Formula & Symmetry & Theory & Result \\
\hline
cubic Ge1 Ir1 Mn1 Mo1 & F-43m & ML-r²SCAN & largest atomic moment 3.41 μB \\
orthorhombic Ag1 Sb1 Se1 & Pnma & ML-r²SCAN+rVV10 shifted to the HSE06 gap & efficiency of an ideal solar cell 0.5 μm thick by direct absorption 15.5 % \\
cubic Cu1 Ga1 Rh1 Ta1 & F-43m & ML-r²SCAN + SOC & r2SCAN gap with the coupling 0.23 eV \\
RbCoF3 & C2/m & ML-r²SCAN+U & zero point energy 39.7 meV/atom \\
cubic Co3 Mo1 & Fm-3m & ML-r²SCAN & hydrostatic bulk modulus 236 GPa \\
orthorhombic Pt3 Sc2 Ti1 & Cmmm & ML-r²SCAN & interband ε2 (5 eV) 15.5 \\
monoclinic Br6 Ga2 Pa1 & P21/c & ML-r²SCAN+rVV10 shifted to the HSE06 gap & Abbe number 27.1 \\
CdS(10-10) (P63mc)/CdTe(111)B (F-43m) junction & - & ML-r²SCAN+rVV10 & shortest distance across 2.52 Å \\